Machine-learning estimates, not calculations

Pnma Ir2Si(001) on P63mc CdBr2(0001) [4H polytype] was studied in ML-r2SCAN+rVV10 (remark: this method failed a lab check: work of separation), where its ideal work of separation equals 0.42 J m⁻². Within ML-r2SCAN+rVV10, a hexagonal perovskite Ba5Ta4O15(0001)/loellingite FeAs2(010) junction is found to have an ideal work of separation of 0.36 J m⁻².